1. Na<sub>2</sub>In<sub>5</sub>SbSe<sub>6</sub>S<sub>4</sub> [R-3m, #166]: ML-r²SCAN energy of formation -0.8 eV per atom
2. Sc2SiGeSe [P-6m2]: ML-r²SCAN energy of formation -1.1 eV per atom
3. Ba<sub>3</sub>Al<sub>2</sub>InHg<sub>6</sub>Pt<sub>3</sub> [R3m, #160]: ML-r²SCAN energy of formation -0.6 eV per atom
4. Y<sub>3</sub>Ge<sub>2</sub>Si<sub>2</sub> [C2/m, #12]: ML-r²SCAN energy of formation -0.8 eV per atom